Estimated by a model fitted to DFT

## orthorhombic CaAg (001) deposited on 6H SiC (10-10)
ML-r²SCAN+rVV10 results
remark: this method failed a lab check: work of separation
separation work: 2.67 J m-2

## tetragonal Nb5Se4 (110) deposited on hexagonal Pt2Ge (10-10)
ML-r²SCAN+rVV10 results
separation work: 1.77 J m-2

## HfO2 (100) [Pca21] deposited on orthorhombic ZnSiN2 (010)
ML-r²SCAN+rVV10 results
separation work: 3.13 J m-2

## P63/mmc Ti2AlC(0001) on Pm-3m CoGa(110)
ML-r²SCAN+rVV10 results
separation work: 4.48 J m-2

## orthorhombic PtSi (100) deposited on cubic ZrO2 (111)
ML-r²SCAN+rVV10 results
remark: this method failed a lab check: work of separation
separation work: 1.84 J m-2

## Au(001) on HfSi2(101) (C49 structure)
ML-r²SCAN+rVV10 results
remark: this method has passed no lab check, and failed one on pairs that react
ideal work of separation (W_sep): 2.59 J m-2

## monoclinic ZrTe3 (001) deposited on cubic ZrB12 (100)
ML-r²SCAN+rVV10 results
separation work: 0.82 J m-2

## Im-3m Ta(110) on Cmcm ZrSi(001)
ML-r²SCAN+rVV10 results
separation work: 3.63 J m-2

## tetragonal Hf2Ge (211) deposited on cubic Nb (100)
ML-r²SCAN+rVV10 results
separation work: 3.66 J m-2

## hexagonal Ti2AlC (0001) deposited on rhombohedral TlBiTe2 (01-12)
ML-r²SCAN+rVV10 results
remark: this method failed a lab check: work of separation
separation work: 2.7 J m-2

## cubic TiN (100) deposited on orthorhombic CaTi2O4 (001)
ML-r²SCAN+rVV10 results
separation work: 1.81 J m-2

## tetragonal AlInP2 (100) [zincblende (110)] deposited on cubic BP (110)
ML-r²SCAN+rVV10 results
separation work: 1.86 J m-2

## tetragonal Mo5Si3 (100) deposited on tetragonal TaTe4 (100)
ML-r²SCAN+rVV10 results
separation work: 1.67 J m-2

## tetragonal IrO2 (110) deposited on cubic Cu3Au (110)
ML-r²SCAN+rVV10 results
separation work: 2.22 J m-2

## Pnma TiB(101) on Fm-3m VH2(111)
ML-r²SCAN+rVV10 results
separation work: 3.44 J m-2

## cubic Ca (111) deposited on cubic Co2MnAl (100)
ML-r²SCAN+rVV10 results
separation work: 2.54 J m-2

## hexagonal LaSeF (10-10) deposited on orthorhombic PtGeSe (100)
ML-r²SCAN+rVV10 results
separation work: 0.55 J m-2

## NbB (111) with a Pd (001) overlayer
ML-r²SCAN+rVV10 results
remark: this method has passed no lab check, and failed one on pairs that react
ideal work of separation (W_sep): 4.8 J m-2

## hexagonal MoC (10-11) deposited on orthorhombic CrB4 (100)
ML-r²SCAN+rVV10 results
separation work: 4.55 J m-2

## rhombohedral CuGaO2 (01-12) deposited on tetragonal BaTiO3 (100)
ML-r²SCAN+rVV10 results
separation work: 0.87 J m-2

## Pnma Ni2Ge(100) on P63/mmc MnAs(10-10)
ML-r²SCAN+rVV10 results
separation work: 1.9 J m-2

## cubic RbF (100) deposited on orthorhombic Sr2Ta2O7 (010)
ML-r²SCAN+rVV10 results
separation work: 0.65 J m-2

## P-31c Ti6O(0001) on Fm-3m ZrB12(111)
ML-r²SCAN+rVV10 results
separation work: 8.53 J m-2

## I4/mcm Hf2Si(001) on I-42m V3S(100)
ML-r²SCAN+rVV10 results
separation work: 3.95 J m-2